The (331) surface plane of hafnium(IV) oxide (Fm-3m, No. 225) (from the bulk band edges) was studied in ML-r2SCAN, where its IP equals 6.21 eV. Within ML-r2SCAN+U, Hf2La4MgNiO12 (P64, No. 172) is found to have an effective hole mass of 7.1 m0. Within ML-r2SCAN+rVV10 with HSE06 band edges, V_{H} in LiGeO3·H2O (Pnma, No. 62) (remark: further charges may be stable) is found to have an acceptor ionization energy (0/1-) of 2.25 eV. Within ML-r2SCAN+U, AsFeGa2O12P2 (P63, No. 173) is found to have an effective hole mass of 8.8 m0. The (112) surface of CsAlCuP2S7 (I4/mcm) was studied in ML-r2SCAN, where its surface energy equals 0.12 J/m2. The (20-1) surface plane of Al2MnRh8 (C2/m, No. 12) was studied in ML-r2SCAN, where its WF equals 4.66 eV. Within ML-r2SCAN+rVV10, the monolayer ZrS3/Ir(100) interface is found to have an unrelaxed work of separation W_sep of 3.20 J/m2. Pt5Ga3 on AlAs(110) was studied in ML-r2SCAN with HSE06 band edges (remark: this method failed a lab check), where its n-type Schottky barrier height equals 0.94 eV. Zr3AlFe3C2 (P63/mmc) was studied in ML-r2SCAN, quasi-harmonic to first order, where its average linear CTE at 300 K (r2SCAN) equals 7.3 ×10⁻⁶ K⁻¹. Within ML-HSE06, Br2Ga2I2Pb (C2/m, No. 12) is found to have an estimated bandgap of 2.50 eV. The (10-10) surface plane of Br3MgRb (P63/mmc, No. 194) was studied in ML-r2SCAN+rVV10, where its IP equals 6.17 eV. Within ML-r2SCAN, AuBe4Mg2PbSe8 (P3m1, No. 156) is found to have a modulus of rigidity (G) of 25.5 GPa. Within ML-r2SCAN with HSE06 band edges, Si on P's site in Ca3Al2P4 (C2/c) (in the growth that favours it most) (remark: further charges may be stable) is found to have a midgap formation energy of 1.18 eV. Cd(0001) bonded to K2NiF4-structured Sr2TiO4(001) was studied in ML-r2SCAN+rVV10 with HSE06 band edges, where its n-type Schottky barrier height equals 0.87 eV. Ag2O2SeSn (Cmc21, No. 36) was studied in ML-r2SCAN+rVV10, where its estimated bandgap equals 0.08 eV. amorphous Al–Nb–Zr–Sr–O (23.9 at.% Al, 7.4 at.% Nb, 3.3 at.% Zr, 2.2 at.% Sr and 63.2 at.% O) was studied in ML-r2SCAN+rVV10 (remark: a learned potential made the glass), where its Young's modulus E equals 127 GPa.